Surrogate-model predictions for materials that may not exist (not calculations).

With ML-HSE, we obtain for Zr3Nb2O6 (P6_3/mmc) an estimated band-gap energy of 0.03 eV.
Calculations on C4H7I2NS2 (Cc) with ML-HSE yield an estimated band-gap energy of 3.04 eV.
Calculations on Ca4Mg7Al6Te3S14 (Aea2) with an ML model of an optimally tuned hybrid with spin-orbit coupling yield an estimated band-gap energy of 2.64 eV.
Calculations on CdIn2GeN4 (Pmn2_1) with ML-HSE yield an estimated band-gap energy of 1.37 eV.
With ML-HSE, we obtain for Na2B4N5H (P21) an estimated band-gap energy of 4.06 eV.
Calculations on Mg6CdSnC8N16 (P1) with ML-HSE yield an estimated band-gap energy of 3.29 eV.
With ML-HSE, we obtain for BaBiB3 (R3) an estimated band-gap energy of 0.74 eV.
With ML-DD-r2SCANH with spin-orbit coupling, we obtain for RbScPo2 (R-3m) an estimated band-gap energy of 1.19 eV.
With ML-HSE, we obtain for GeSc3S6 (Pmc21) an estimated band-gap energy of 0.44 eV.
With ML-HSE, we obtain for Sc2Ga4Ni3Ge3O18 (P1) an estimated band-gap energy of 4.08 eV.
With ML-GW (G₀W₀@r2SCAN), we obtain for LaLuSF4 (R-3m) an estimated band-gap energy of 5.84 eV.
With ML-HSE, we obtain for Ca2Li2CrF12 (P-1) an estimated band-gap energy of 2.16 eV.
Calculations on Na2LaTlO4 (I-42m) with ML-HSE yield an estimated band-gap energy of 2.72 eV.
Calculations on K2CaCl4 (I4/mmm) with ML-HSE yield an estimated band-gap energy of 6.44 eV.
Calculations on Y2CuS4 (P-1) with ML-GW (G₀W₀@r2SCAN) yield an estimated band-gap energy of 1.72 eV.
With ML-HSE, we obtain for YBr2F (P6_3/mmc) an estimated band-gap energy of 4.88 eV.
With ML-HSE, we obtain for C4H12Cl3N4O2As (P-1) an estimated band-gap energy of 4.65 eV.
Calculations on GaSeI (Pca2_1) with ML-HSE06+D3 yield an estimated band-gap energy of 2.81 eV.
With ML-HSE, we obtain for RbLaSe4 (P4/nbm) an estimated band-gap energy of 1.54 eV.
With ML-HSE, we obtain for SnSiO3 (C2/m) an estimated band-gap energy of 3.15 eV.
Calculations on Zr2SeSO2 (P4/nmm) with ML-HSE yield an estimated band-gap energy of 1.17 eV.
Calculations on SnGe7Te8 (Fdd2) with ML-HSE yield an estimated band-gap energy of 0.58 eV.
Calculations on B3AsS3 (Cm) with ML-HSE yield an estimated band-gap energy of 1.74 eV.
With ML-DD-r2SCANH with spin-orbit coupling, we obtain for BeGa2ThN4 (I-42m) an estimated band-gap energy of 3.22 eV.
With ML-HSE, we obtain for MgBaO3 (Cmme) an estimated band-gap energy of 4.27 eV.
Calculations on NaNdTe2 (R-3m) with ML-DD-RSH-CAM (remark: 4f levels left out) yield an estimated band-gap energy of 1.95 eV.
With an ML model of an optimally tuned hybrid with spin-orbit coupling, we obtain for C6H16BrN (P2_1) an estimated band-gap energy of 8.63 eV.
With ML-HSE, we obtain for Ba6Ca2Sb4As3Au15 (P-3m1) an estimated band-gap energy of 0.00 eV.
Calculations on KEuO2 (P6_3/mmc) with ML-HSE yield an estimated band-gap energy of 3.19 eV.
Calculations on Bi3AuO6 (Cmc2_1) with an ML model of an optimally tuned hybrid with spin-orbit coupling yield an estimated band-gap energy of 2.51 eV.
With ML-DD-RSH-CAM with spin-orbit coupling, we obtain for Ca2Bi2S5 (P2_1/c) an estimated band-gap energy of 1.93 eV.
With ML-HSE, we obtain for Zn2Cd2SiGeSe8 (C2/m) an estimated band-gap energy of 1.36 eV.